Crystal & Space group & Functional & Refractive index at long wavelengths \\
\hline
tetragonal Sr$_{3}$Fe$_{2}$O$_{5}$Br$_{2}$ & I4/mmm, no. 139 & ML-r2SCAN+U+rVV10 shifted to the HSE06 gap & 2.03 \\
hexagonal Sm$_{3}$MgAlTe$_{7}$ & P6$_{3}$, no. 173 & ML-r2SCAN shifted to the HSE06 gap+SOC & 2.99 \\
monoclinic Sn$_{4}$TeS$_{3}$ & Pm, no. 6 & ML-r2SCAN+rVV10 shifted to the HSE06 gap & 3.82 \\
trigonal GdYAg$_{2}$O$_{4}$ & P-3m1, no. 164 & ML-r2SCAN shifted to the HSE06 gap & 2.08 \\
orthorhombic CsK$_{8}$BiP$_{2}$S$_{3}$ & Immm, no. 71 & ML-r2SCAN shifted to the HSE06 gap & 2.16 \\
NaCrCl4 & C2/m & ML-r2SCAN+U+rVV10 shifted to the HSE06 gap & 1.82 \\
orthorhombic Ga$_{6}$BiAs$_{3}$O$_{15}$ & Immm, no. 71 & ML-r2SCAN shifted to the HSE06 gap & 2.00 \\
Cu2CdGeO3S & Cm & ML-r2SCAN+rVV10 shifted to the HSE06 gap & 2.34 \\
orthorhombic KNa$_{2}$B$_{6}$O$_{10}$Br & Pnma, no. 62 & ML-r2SCAN shifted to the HSE06 gap & 1.576 \\
AsF3 & Pnma & ML-r2SCAN+rVV10 shifted to the HSE06 gap & 1.564 \\
triclinic Ca$_{24}$Ta$_{8}$O$_{43}$ & P1, no. 1 & ML-r2SCAN shifted to the HSE06 gap & 1.96 \\
tetragonal Y$_{4}$Zr$_{4}$O$_{5}$N$_{4}$I$_{6}$ & I-4m2, no. 119 & ML-r2SCAN+rVV10 shifted to the HSE06 gap & 2.32 \\
RbTlNpCl6 & Cmm2 & ML-r2SCAN+rVV10 shifted to the HSE06 gap & 1.74 \\
monoclinic Y$_{2}$GeRuO$_{8}$ & C2, no. 5 & ML-r2SCAN+U shifted to the HSE06 gap & 2.31 \\
AcHBr2 & R3m & ML-r2SCAN shifted to the HSE06 gap+SOC & 1.96 \\
monoclinic La$_{6}$MgS$_{7}$(PS$_{4}$)$_{2}$ & C2, no. 5 & ML-r2SCAN shifted to the HSE06 gap & 2.44 \\
tetragonal KAcHfO$_{4}$ & I4mm, no. 107 & ML-r2SCAN shifted to the HSE06 gap & 1.92 \\
tetragonal Cd$_{2}$(CO$_{3}$)Cl$_{2}$ & P4/mbm, no. 127 & ML-r2SCAN shifted to the HSE06 gap+SOC & 1.83 \\
monoclinic C$_{6}$H$_{8}$Cl$_{2}$B$_{4}$S$_{2}$ & P2$_{1}$/c, no. 14 & ML-r2SCAN+rVV10 shifted to the HSE06 gap & 1.87 \\
rhombohedral RbKGa$_{2}$Cl$_{8}$ & R-3, no. 148 & ML-r2SCAN+rVV10 shifted to the HSE06 gap & 1.65 \\
tetragonal cobalt rhodium oxide (CoRh$_{2}$O$_{4}$) & I4$_{1}$/amd, no. 141 & ML-r2SCAN+U shifted to the HSE06 gap & 2.55 \\
trigonal trisilicon tetranitride (Si$_{3}$N$_{4}$) & P31c, no. 159 & ML-r2SCAN shifted to the HSE06 gap & 1.95 \\
tetragonal Sr$_{5}$Sc$_{2}$O$_{8}$ & I4/mmm, no. 139 & ML-r2SCAN shifted to the HSE06 gap & 1.87 \\
AgCuRhF6 & P-31c & ML-r2SCAN shifted to the HSE06 gap & 1.80 \\
C3H7N9O & P21/c & ML-r2SCAN shifted to the HSE06 gap & 1.72 \\
monoclinic Bi$_{2}$CrSe$_{4}$Cl & C2/m, no. 12 & ML-r2SCAN+rVV10 shifted to the HSE06 gap & 3.39 \\
monoclinic Na$_{2}$KTlO$_{3}$ & C2/m, no. 12 & ML-r2SCAN+rVV10 shifted to the HSE06 gap & 1.91 \\
rhombohedral InUBr$_{6}$ & R-3, no. 148 & ML-r2SCAN+U shifted to the HSE06 gap & 2.19 \\
triclinic C$_{34}$H$_{30}$N$_{4}$O$_{12}$ & P-1, no. 2 & ML-r2SCAN+rVV10 shifted to the HSE06 gap & 1.80 \\
BaAcCrSBrO8 & Cm & ML-r2SCAN shifted to the HSE06 gap & 1.85 \\
orthorhombic RbSbB$_{2}$O$_{6}$ & Pmn2$_{1}$, no. 31 & ML-r2SCAN shifted to the HSE06 gap & 1.65 \\
monoclinic GdBS$_{3}$ & C2/m, no. 12 & ML-r2SCAN shifted to the HSE06 gap & 2.50 \\